Throughout this document, values are a machine-learned model's estimates of what the named functional would produce, not calculations or measurements. Some random noise has been added.

The short answer is that the surrogate HSE06 hybrid DFT binding energy of the complex (energy cost of separating the pair) for neutral pair from neutral constituents for a pair made of substitutional Cu on the Ga site and the Ga vacancy in gallium antimonide is about 0.01 eV.
Method: surrogate HSE06 hybrid DFT; property: binding energy (positive if they attract) (between neutral defects); structure: the W_{i}–Au_{i} complex in monoclinic IGZO (InGaZnO4) (P2/m, chemically ordered alloy); value: about 1.35 eV.
With the surrogate HSE06 hybrid DFT functional, the binding energy for neutral pair from neutral constituents (> 0 is attractive) for Sb incorporated on the Se sublattice adjacent to Au in an interstitial position (Sb(Se)–Auᵢ) in ZnSe works out to about 1.2 eV.
If you need the pair binding energy (positive means attraction) for neutral defects for an O-site vacancy complexed with Li at the Ge position in α-quartz germanium dioxide, surrogate HSE06 hybrid DFT gives about 5.8 eV.
The surrogate HSE06 hybrid DFT result for the E_b (neutral defects, positive means attraction) of sodium in an interstitial position next to copper in an interstitial position in zinc blende SiC is 1.4 eV.
[surrogate HSE06 hybrid DFT] The binding energy of the complex (isolated defects minus complex) for neutral pair from neutral constituents for the v_Se-Ga_W associate in 2H-WSe2 is 1.4 eV.
Going by surrogate HSE06 hybrid DFT, the pair binding energy (energy cost of separating the pair) for neutral defects for the Pt_i-La_Al associate in aluminum nitride AlN should be 0.5 eV.
The binding energy (positive if they attract) (between neutral defects) for the N_O-Nb_i associate in cuprite dicopper oxide, according to surrogate HSE06 hybrid DFT, is 2.0 eV.
For Ba on Si's site next to interstitial vanadium in HfSiO4 (I41/amd), the surrogate HSE06 hybrid DFT E_bind for neutral defects (positive means attraction) is about 7.72 eV.
Checked the surrogate HSE06 hybrid DFT pairwise binding energy for substitutional N on the Se site with a single N adatom as its nearest neighbour in 1L MoSe2 (remark: all defects neutral) and got 1.5 eV.
The surrogate HSE06 hybrid DFT binding energy of the complex (neutral defects, > 0 is attractive) for Si on O's site next to interstitial Na in HfO2 (Pca21) is 2.1 eV.
We consider an As_{Si}-Alᵢ pair in hafnium(IV) silicate (I4₁/amd), for which the surrogate HSE06 hybrid DFT binding energy (positive if they attract) (between neutral defects) is 2.2 eV.
Based on surrogate HSE06 hybrid DFT, the E_b (neutral defects, energy released on pairing) for a Re_B-Co_i pair in hexagonal BN is estimated at 2.35 eV.
[surrogate HSE06 hybrid DFT] The binding energy (positive if they attract) (between neutral defects) for a pair made of Te replacing S and an interstitial Li atom in tungstenite (tungsten disulphide) (P6_3/mmc) is 0.2 eV.
In the case of interstitial Hf next to interstitial Pt in zinc-blende InP (F-43m), the E_bind for neutral pair from neutral constituents (isolated defects minus complex) from surrogate HSE06 hybrid DFT is about 1.2 eV.
